To the reader: each result here is what a machine-learned model estimates the named functional would give, not a calculation or measurement. Some random noise has been added.

System: the Pt(001)/NaTaO3(120) (orthorhombic perovskite type) interface with 6.2e14 H atoms per square centimetre (remark: this method failed a lab check: a work of adhesion's change between two substrates); functional: ML-r2SCAN+rVV10; separation energy per unit area (after relaxation, impurity kept on the side that minimizes the energy): 0.7 J/m^2.
The ML-r2SCAN+rVV10 number for the separation energy per unit area (after relaxation, impurity kept on the side that minimizes the energy) of Ir(111) in contact with Ru-terminated RuSi(111) (caesium chloride type) across an interface containing C at 0.14 monolayer coverage (remark: this method has passed no lab check, and failed one on pairs that react) is about 3.5 J/m^2.
Question: For an interface holding 12.5 atoms/nm² of O between Au(111) and MoN-terminated MoN(11-20) (δ-MoN type) (remark: this method has passed no lab check, and failed one on pairs that react), what is the work of adhesion (energy per area to part the interface into relaxed surfaces, leaving the impurity where the energy is lower) in ML-r2SCAN+rVV10? Answer: about 0.39 J/m^2.
The ML-DFT (r2SCAN) data give the relaxed work of adhesion for NbC(110) (rock salt type) coated with Cu(001), with an amount of Si equivalent to 0.17 ML at the boundary (remark: not checked against measurements) as 2.6 J/m^2.
System: Rh(111) bonded to Ta-terminated TaN(0001) (tungsten carbide structure) with N at a dose of 9.6e14 cm^-2 in between (remark: not checked against measurements); functional: ML-DFT (r2SCAN); separation energy per unit area (after relaxation, impurity kept on the side that minimizes the energy): about 2.3 J/m^2.
The ML-DFT (r2SCAN) result for the film-substrate work of separation (including relaxation, with the impurity remaining on the surface where it is more stable) of Cd(0001) in contact with Al-terminated AlB2(0001) (aluminium diboride type) across an interface containing 5.5e14 B atoms per square centimetre (remark: not checked against measurements) is about 0.3 J/m^2.
Using ML-DFT (r2SCAN), we find that the relaxed adhesion energy (work per area to split the interface, minimized over which surface keeps the impurity) for Ni(001) on Ta-terminated TaN(0001) (ε-TaN structure) with a sheet density of 2.1e14 S atoms per cm² trapped beneath the film (remark: not checked against measurements) is 4.61 J/m^2.
The value we adopt for the ML-DFT (r2SCAN) film-substrate work of separation (including relaxation, with the impurity remaining on the surface where it is more stable) of an overlayer of Rh(001) on Ga2O3(11-20) (corundum structure) with 11.7 atoms of H per square nanometre at the buried interface (remark: not checked against measurements) is 0.8 J/m^2.
For an interface holding S impurities at 6.4e14 cm⁻² between Al(111) and ZrSi(210) (FeB type) (remark: not checked against measurements), the relaxed work of separation (impurity left on the energetically preferred surface) at the ML-DFT (r2SCAN) level of theory is 0.71 J/m^2.
For the Pt(111)/Ti-terminated Ti2AlC(0001) (211 MAX type) interface with B at 0.56 monolayer coverage (remark: not checked against measurements), we find the ML-DFT (r2SCAN) interfacial work of separation (both surfaces relaxed, impurity retained by the one that binds it more strongly) to be 4.7 J/m^2.
Evaluating the work of separation (relaxed separated slabs minus the joined interface, per unit area, with the impurity on its preferred side) for the Sb(0001)/Ta2Si(101) (CuAl2 type) boundary decorated with 11.2 atoms of F per square nanometre (remark: this method has passed no lab check, and failed one on pairs that react) with ML-r2SCAN+rVV10 gives about 0.7 J/m^2.
If you need the work of separation after relaxation for NiAl(110) on VC(001) (rock salt type) with Ti at an areal density of 6.5 nm^-2 between them (remark: this method has passed no lab check, and failed one on pairs that react), ML-r2SCAN+rVV10 gives 3.1 J/m^2.
ML-r2SCAN+rVV10 predicts the impurity-modified work of separation for the Os(0001)/TaN(10-11) (ε-TaN structure) interface after the addition of Zr at a coverage of 0.12 ML (remark: this method has passed no lab check, and failed one on pairs that react) to be 2.9 J/m^2.
[ML-DFT (r2SCAN)] The work of separation (relaxed, with the impurity staying on whichever surface gives the lower energy) for a film of Mo(110) on Na2O(111) (antifluorite type) with Cl at a coverage of 0.87 ML at the interface (remark: not checked against measurements) is about 0.6 J/m^2.
Within ML-r2SCAN+rVV10, the work of separation for the interface between Mo(110) and C-terminated W2C(110) (ζ-Fe2N type) containing N at an areal density of 10.0 nm^-2 (remark: this method has passed no lab check, and failed one on pairs that react) comes to 2.75 J/m^2.
Within ML-DFT (r2SCAN), the work of separation after relaxation for the Ca(111)/B-terminated W2B(001) (CuAl2 type) interface after the addition of 9.7 O atoms per square nanometre (remark: not checked against measurements) comes to 0.1 J/m^2.
Checked the ML-r2SCAN+rVV10 relaxed separation work (lower of the values for leaving the impurity on the film or on the substrate) for Co(0001) bonded to SiO2(101) (α-cristobalite structure) with Al at 1/4 monolayer coverage in between (remark: this method failed a lab check: a work of adhesion's change between two substrates) and got about 0.6 J/m^2.
With exchange and correlation described by ML-DFT (r2SCAN), the relaxed work of separation (cost per unit area of detaching the film, with the impurity on the more favourable face) for Ru(0001) deposited over 9.9 H atoms per square nanometre on LaAlO3(10-14) (rhombohedral perovskite type) (remark: not checked against measurements) is 0.70 J/m^2.
